# Predictions of a model fitted to DFT for real and hypothetical materials (not calculations)

We ran ML-r2SCAN+rVV10 on a film of Pb (111) on LaScO3 (100) (remark: this method failed a lab check) and found that its interface separation energy is 0.59 J/m^2.